Machine-learning estimates, not calculations

Crystal & Symmetry & Case & Functional & Result \\
\hline
HfZrO4 & Pc & lanthanum replacing a hafnium atom paired with a V_Zr vacancy, an ordered alloy & estimated HSE06 & binding energy (positive if they attract) (Fermi level at the conduction band's bottom) -0.12 eV \\
bixbyite In2O3 & Ia-3 & Ga_In-Ni_i pair & ML-HSE06 & neutral-state association energy 0.36 eV \\
monoclinic HfO2 & - & nearest-neighbour configuration of interstitial H and a single Sn atom replacing Hf & ML-predicted HSE06 & binding energy for Sn_Hf(0) + H_i(-1) → Sn_Hf–H_i(-1) 0.41 eV \\
ZB InP & - & complex of a Ba atom occupying an In site and substitutional Nb on the In sublattice & ML-predicted HSE06 & binding energy (positive if they attract) (between neutral defects) 1.22 eV \\
4H-SiC & - & Pt_C-N_i complex & surrogate HSE06 & binding energy (positive if they attract) (Pt_C(0) + N_i(-1) → Pt_C–N_i(-1)) 1.64 eV \\
2H-WSe2 & P63/mmc & Be at a site normally held by W with Sr on the W sublattice as its nearest neighbour & ML-estimated HSE06 & fixed-charge binding energy (q = 0) 2.2 eV \\
diamond-cubic Ge & Fd-3m & Zr at a site normally held by Ge as a nearest neighbour of the Zn_Ge substitutional defect & ML-predicted HSE06 & binding energy (positive if they attract) (Zn_Ge(-2) + Zr_Ge(0) + 2 h⁺ → Zn_Ge–Zr_Ge(0)) 0.41 eV \\
β-Ga2O3 & - & vacancy of O next to interstitial C & ML-predicted HSE06 & binding energy of the complex formed via v_O(+2) + C_i(+1) → v_O–C_i(+3) -0.2 eV \\
B1 MgO & - & As at a site normally held by Mg directly beside a vacant O site & surrogate HSE06 & stabilization energy of the pair in As_Mg(-1) + v_O(0) → As_Mg–v_O(-1) 1.38 eV \\
zinc-blende AlAs & - & Ba_Al-Si_Al complex & ML-estimated HSE06 & E_B (neutral) 1.94 eV \\
rutile SnO2 & - & I on O's site next to interstitial Be & ML-HSE06 & binding energy for E_F pinned at mid-gap -0.59 eV \\
tetragonal SnO & - & Cd on Sn's site next to Ta on Sn's site & ML-predicted HSE06 & binding energy (positive if they attract) (Cd_Sn(-2) + Ta_Sn(+1) → Cd_Sn–Ta_Sn(-1)) 0.63 eV \\
beta-Si3N4 & - & Zn on the Si site next to a H_i interstitial & estimated HSE06 & energy gain upon Zn_Si(-1) + H_i(+1) → Zn_Si–H_i(0) 1.26 eV \\
c-BN & - & In_B substitution beside gallium substituting for boron & ML-predicted HSE06 & binding energy (positive if they attract) (Ga_B(0) + In_B(+1) → Ga_B–In_B(+1)) -0.05 eV \\
silicon & - & P_Si-Fe_i complex & surrogate HSE06 & fixed-charge binding energy for P_Si(+1) + Fe_i(0) → P_Si–Fe_i(+1) -0.01 eV \\
2H-MoS2 & - & nearest-neighbour configuration of the Ca-on-Mo substitution and one H atom in an interstitial position & surrogate HSE06 & binding energy of the complex formed via Ca_Mo(-2) + H_i(+1) → Ca_Mo–H_i(-1) 1.4 eV \\
crystalline InGaZnO4, with Ga and Zn ordered in rows & - & nearest-neighbor pair of W in place of one In atom and As substituting for In & ML-estimated HSE06 & binding energy when E_F lies at the valence band's top -1.21 eV \\
hexagonal GeO2 & - & one Ca atom in place of a host Ge atom adjacent to In at a site normally held by Ge & surrogate HSE06 & neutral-state association energy 1.54 eV \\
wurtzite AlN & - & As on Al's site next to Sc on Al's site & ML-HSE06 & binding energy evaluated at the conduction band's bottom 0.55 eV \\
α-quartz SiO2 & P3221 & 1NN complex of one Ba atom in place of a host Si atom with one Cu atom in an interstitial position & estimated HSE06 & binding energy (positive if they attract) (Fermi level at mid-gap) 3 eV \\
wurtzite ZnO & P63mc & Ge in place of one Zn atom next to an extra, interstitial Ni atom & surrogate HSE06 & binding energy (positive if they attract) (Ge_Zn(+1) + Ni_i(0) → Ge_Zn–Ni_i(+1)) 0.27 eV \\
zircon, ZrSiO4 & - & complex of a N_O substitution and substitutional nitrogen on the oxygen sublattice & ML-predicted HSE06 & complex binding energy for total charge +2 3.18 eV \\
wurtzite GaN & - & hafnium at a gallium site beside a C_Ga substitution & estimated HSE06 & energy lowering upon pairing, C_Ga(+1) + Hf_Ga(+1) + 2 e⁻ → C_Ga–Hf_Ga(0) 0.73 eV \\
fluorite CeO2 & - & first-neighbour pair formed by the Nb-on-Ce substitution and Mn at an interstitial site & estimated HSE06 & binding energy for Nb_Ce(0) + Mn_i(0) → Nb_Ce–Mn_i(0) 1.08 eV \\
monoclinic ZrO2 & - & substitutional Ba on the Zr sublattice next to a W_Zr substitution & ML-HSE06 & binding energy at E_F = mid-gap 1.21 eV \\
wurtzite BeO & - & Sr at a Be site beside a Li_Be substitution & ML-estimated HSE06 & association energy for Li_Be(0) + Sr_Be(+1) → Li_Be–Sr_Be(+1) 0.99 eV \\
anatase TiO2 & I41/amd & N occupying one O site and the C_i defect side by side & estimated HSE06 & defect-pair binding energy for N_O(-1) + C_i(+4) → N_O–C_i(+3) 1.48 eV \\
cuprite Cu2O & - & C-on-O substitution as a nearest neighbour of one Be atom in place of a host Cu atom & ML-estimated HSE06 & binding energy (positive if they attract) (Fermi level at the valence band's top) 0.55 eV \\
zinc-blende ZnSe & - & Ga occupying one Zn site adjacent to Cu at an interstitial site & ML-predicted HSE06 & pair binding energy (Ga_Zn(+1) + Cu_i(-1) → Ga_Zn–Cu_i(0)) 0.78 eV \\
rhombohedral perovskite LaAlO3 & - & nearest-neighbour configuration of one Ta atom in place of a host La atom and interstitial H & ML-estimated HSE06 & binding energy evaluated at mid-gap 0.28 eV \\
HfSiO4 & I41/amd & B substituting for Hf paired with Nb occupying one Hf site at nearest-neighbour distance & ML-estimated HSE06 & pair binding energy at total charge +1 0.3 eV \\
zinc-blende GaAs & - & vacancy of Ga next to interstitial Cl & surrogate HSE06 & binding energy associated with v_Ga(-2) + Cl_i(+1) → v_Ga–Cl_i(-1) 1.93 eV \\